Approximate values from a learned model for real and hypothetical materials (not first-principles results)

rhombohedral AlF₃(011̄2) with a tetragonal LiOH(001) overlayer, coincidence cell 3 / ML-r²SCAN+rVV10 with HSE06 band edges / valence offset (film less substrate): 6.34 eV
chalcopyrite MgGeP₂(101) grown on tetragonal Cu₂CdSiTe₄(001) / ML-r²SCAN+rVV10 (remark: this method failed a lab check) / work of separation: 0.81 J/m²
Ag₂Al₃Ga₃S₉Te (space group P6₃mc) / ML-r2SCAN / estimated band gap: 1.13 eV
Fe₁₂GaHfNi₁₀ (space group P6̄) / ML-HSE06 / estimated band gap: 0.00 eV
amorphous SiO₂/HfO₂ gate stack with 50% B–50% Sr oxide dipole layer / ML-r2SCAN (remark: a learned potential made the glass; this method failed a lab check; the HfO2 is largely crystalline) / threshold shift: -0.783 V
Hf₄MgW₈ (space group F4̄3m) / ML-r²SCAN+rVV10 / shear modulus: 75 GPa
AgBMgSe₃ (space group Cm), (001) surface plane, from the bulk band edges / ML-HSE06 / ionization energy: 5.74 eV
TlSb5S8 (space group Pc) / ML-HSE06, on the structure from r²SCAN+rVV10 / electronic permittivity in HSE06: 9.0